Estimates, from a fitted model

Columns: ML-estimated bandgap [eV]; ML-estimated thermal conductivity [W/m·K]; ML-estimated shear modulus [GPa]
NaInSiS4, 3.34 1.50 12.2
Ag3SeBr, 0.83 0.312 11.4
Cu0.665Ga0.635Ge0.36S1.84Se0.16, 2.17 1.94 31.7
SrSnAg2Se4, 1.23 0.494 14.3
LiRhCr2O8, 1.39 3.39 32.3
MnVH2O5, 2.05 2.15 28.6
Zn3Pt2Se3O16, 2.78 3.72 38.7
CsInSn2O6, 3.26 4.28 59
cubic Si0.084Ge0.8465O0.0446Sn0.025 (Fd-3m, no. 227), 0.62 4.14 41.1
ErTeS3Br, 1.88 1.20 13.6
Nd2Si2Se7, 1.94 0.79 20.5
CsIn0.5Ho0.5S2O6, 4.88 1.25 17.8
Ca4Br6O, 6.06 1.03 14.0
AlZn2NaO4, 4.27 6.2 41.3
Cs2SnGe0.9Te0.1Br6, 1.85 0.399 7.7
InSb0.93As0.07, 0.16 6.9 22.5